Surrogate-model predictions

Fm-3m CsH(110) on P21/c Sr2B2O5(001) | ML-r2SCAN+rVV10 | work of separation: 0.47 J m-2
P63mc CdSe(11-20) on R-3m Sb2Te3(0001) | ML-r2SCAN+rVV10 | work of separation: 0.22 J m-2
ZrTe₃(001) (P2₁/m) deposited on PbZrO₃(001) (Pbam) | ML-r2SCAN+rVV10 (remark: this method failed a lab check: work of separation) | work of separation: 0.51 J m-2
Te(101̄0) (P3₁21) deposited on LuNiSb(110) (F4̄3m) | ML-r2SCAN+rVV10 | work of separation: 1.49 J m-2
NiAl(110) (Pm3̄m) deposited on LaNi₂(100) (Fd3̄m) | ML-r2SCAN+rVV10 | work of separation: 2.94 J m-2
Cmc21 Ca3Ti2O7(100) on I-42m Ag2ZnSnS4(001) | ML-r2SCAN+rVV10 | work of separation: 0.87 J m-2
P-3m1 ZrTe2(0001) on I4/mmm ZrH2(101) | ML-r2SCAN+rVV10 | work of separation: 0.8 J m-2
Fm-3m SrF2(111) on P212121 ZnO2H2(001) | ML-r2SCAN+rVV10 | work of separation: 0.62 J m-2
P4/mmm CuAu(001) on Pm-3m KTaO3(100) | ML-r2SCAN+rVV10 (remark: this method failed a lab check: work of separation) | work of separation: 0.5 J m-2
P63/mmc Hf2S(10-10) on Cmcm InI(001) | ML-r2SCAN+rVV10 (remark: this method failed a lab check: work of separation) | work of separation: 1.16 J m-2
LaRh(010) (Cmcm) deposited on InGaSb₂(001) (P4̄m2) [zincblende (100)] | ML-r2SCAN+rVV10 (remark: this method failed a lab check: work of separation) | work of separation: 1.62 J m-2
Ni₃B(010) (Pnma) deposited on Fe₂B(101) (I4/mcm) | ML-r2SCAN+rVV10 | work of separation: 4.68 J m-2
Ni₂In₃(011̄1) (P3̄m1) deposited on Cr₂AlC(101̄0) (P6₃/mmc) | ML-r2SCAN+rVV10 | work of separation: 1.82 J m-2
SnS₂(0001) (P3̄m1) deposited on AgScO₂(112̄0) (R3̄m) | ML-r2SCAN+rVV10 | work of separation: 0.46 J m-2
YIr₂(110) (Fd3̄m) deposited on Pd₃Te₂(010) (Cmcm) | ML-r2SCAN+rVV10 | work of separation: 3.14 J m-2
Co₂Si(100) (Pnma) deposited on Ni₃Si(110) (Pm3̄m) | ML-r2SCAN+rVV10 | work of separation: 5.42 J m-2
TiTc(100) (Pm3̄m) deposited on BaAg₂(112) (Imma) | ML-r2SCAN+rVV10 | work of separation: 2.29 J m-2
MgPd(110) (Pm3̄m) deposited on VN(100) (Fm3̄m) | ML-r2SCAN+rVV10 | work of separation: 1.61 J m-2
TeO₃(0001) (R3̄c) deposited on As₂Te₃(100) (C2/m) | ML-r2SCAN+rVV10 | work of separation: 1.36 J m-2
Sr(001) on an YPO₄(100) substrate | ML-r2SCAN+rVV10 (remark: this method failed a lab check: a work of adhesion's change between two substrates) | work of separation: 0.76 J m-2
Ta(110) on Mo2B(101) (CuAl2 structure) | ML-r2SCAN+rVV10 (remark: this method has passed no lab check, and failed one on pairs that react) | work of separation: 5.33 J m-2
AlP(100) (F4̄3m) deposited on NaMgF₃(101) (Pnma) | ML-r2SCAN+rVV10 | work of separation: 1.18 J m-2
TaSe₃(001) (P2₁/m) deposited on BaBiO₃(111) (C2/m) | ML-r2SCAN+rVV10 (remark: this method failed a lab check: work of separation) | work of separation: 0.86 J m-2
Ta₂N(101̄0) (P3̄1m) deposited on TbHg(110) (Pm3̄m) | ML-r2SCAN+rVV10 | work of separation: 3.04 J m-2